A substitutional As impurity at the Se site in monoclinic ScSe<sub>2</sub> (C2/m) (at the allowed chemical potentials that minimize its formation energy) was studied in ML-r²SCAN with HSE06 band edges (remark: further charges may be stable), where its midgap formation energy equals 1.8 eV.
Within ML-r²SCAN, the (0001) surface of rhombohedral HfGe<sub>2</sub>N<sub>4</sub> (R3m) is found to have a γ<sub>surf</sub> of 0.1 J m⁻².
Within ML-r²SCAN+U, Mg4PdO5 (C2) is found to have a conduction-band effective mass of 1.9 m₀.
O migration by the vacancy mechanism in La2Ti4Sn4O19 (R3m) (charge: -2, path: the easiest) was studied in ML-r²SCAN on a learned potential's paths, where its migration barrier equals 0.7 eV.
CoCr3(PO4)4 (Pm) was studied in ML-r²SCAN+U, where its predicted bandgap energy equals 0.8 eV.
Within ML-r²SCAN+rVV10 with HSE06 band edges, a P vacancy defect in monoclinic lanthanum diphosphide (Cc) (remark: further charges may be stable) is found to have a (0/-) defect level above the top of the valence band of 0.9 eV.
Within ML-r²SCAN+rVV10, cubic AcLiFr<sub>2</sub>Br<sub>6</sub> (Fm-3m) is found to have a conduction-band effective mass of 0.4 m₀.
The (110) surface of orthorhombic PdBiGe<sub>2</sub> (Pmmn) was studied in ML-r²SCAN, where its workfunction equals 4.4 eV.
AuCu<sub>3</sub> on a Ga<sub>2</sub>AsP(110) substrate was studied in ML-r²SCAN, where its interface energy per unit area equals 1.0 J m⁻².
The (101) surface of AgAl3Sb2Se2 (P-4m2) (from the bulk band edges) was studied in ML-HSE, where its ionization energy equals 5.4 eV.
Within ML-HSE, tetragonal Hg<sub>3</sub>Mn<sub>2</sub>Ta<sub>4</sub>K<sub>6</sub>O<sub>18</sub> (I4/mmm) is found to have a predicted bandgap energy of 1.5 eV.
orthorhombic Ta<sub>2</sub>Hf<sub>2</sub>C<sub>3</sub> (Pma2) was studied in ML-r²SCAN, where its room-temperature resistivity equals 24 μΩ cm.
Within ML-r²SCAN with HSE06 band edges, CuAl<sub>2</sub> on a GaN(000-1) substrate (remark: this method failed a lab check) is found to have a Schottky barrier Φ<sub>n</sub> of 0.5 eV.
Within ML-r²SCAN, the (100) surface of Ba3Zn2O5 (Cmce) is found to have an ionization energy of 3.2 eV.
Within ML-r²SCAN, the (210) surface of orthorhombic SrBaH<sub>3</sub>Cl (Pnma) is found to have a γ<sub>surf</sub> of 0.4 J m⁻².
monoclinic Ti<sub>3</sub>Fe<sub>2</sub>O<sub>9</sub> (C2/c) was studied in ML-HSE, where its predicted bandgap energy equals 3.2 eV.
Within ML-r²SCAN+U, monoclinic RePdAlO<sub>6</sub> (C2/c) is found to have a hole effective mass m<sub>h</sub>* of 2.5 m₀.
orthorhombic ordered Mg<sub>0.5</sub>Cd<sub>0.5</sub>Se (Ibam) (at T = 300 K) was studied in ML-r²SCAN+rVV10, where its isotopically pure lattice thermal conductivity equals 2.6 W m-1 K-1.
tetragonal Sn<sub>6</sub>Au<sub>4</sub>La (I-42m) was studied in ML-r²SCAN, where its plasma frequency ω<sub>p</sub> equals 3.4 eV.
Within ML-r²SCAN, the (114) surface of tetragonal Sr<sub>4</sub>GeP<sub>4</sub> (P4<sub>2</sub>/nmc) is found to have an ionization energy of 3.3 eV.
Within ML-r²SCAN+rVV10, a stack of two Be<sub>2</sub>Ga<sub>2</sub>S<sub>5</sub> monolayers (remark: this method failed a lab check) is found to have a work of adhesion of 0.33 J m⁻².
orthorhombic SnZnSrSe<sub>4</sub> (Pnnm) was studied in ML-r²SCAN (remark: without LO-TO splitting), where its ω<sub>max</sub>(Γ) equals 265 1/cm.
a 4H-CdBr<sub>2</sub>(0001) [4H polytype]/hexagonal Na<sub>3</sub>P(10-10) heterostructure, lattice match 2 was studied in ML-r²SCAN+rVV10 with HSE06 band edges, where its ΔE<sub>v</sub> (CdBr<sub>2</sub> relative to Na<sub>3</sub>P) equals -3.6 eV.
Within ML-r²SCAN+rVV10 with HSE06 band edges, Pm-3m TiRu(100) on Pnma PbCl2(101), fit 2 (remark: this method failed a lab check) is found to have a Schottky barrier Φ<sub>n</sub> of 1.0 eV.